# Approximate values from a learned model for known or invented materials

ML-r2SCAN meta-GGA predicts that the PtPb₄/AlGaN₂(0001) contact has an interface energy of 1.51 J/m².
ML-r2SCAN meta-GGA predicts that the TiGe₂/GaAs(001) contact has an interface energy of 0.92 J/m².